Machine-learning estimates, not calculations

Within ML-hybrid DFT (HSE06), Br on O's site next to interstitial N in HfO2 (space group Pca21) is found to have a binding energy (positive if they attract) (Br_O(+1) + N_i(-1) → Br_O–N_i(0)) of 0.38 eV.
The Cr_i-Li_Al complex in α-Al2O3 was studied in ML-predicted hybrid DFT (HSE06), where its binding energy (positive if they attract) (Li_Al(-2) + Cr_i(0) → Li_Al–Cr_i(-2)) equals 0.4 eV.
The Ge_Si-Au_C complex in 3C-SiC was studied in surrogate hybrid DFT (HSE06), where its binding energy (positive if they attract) (Fermi level at mid-gap) equals 0.18 eV.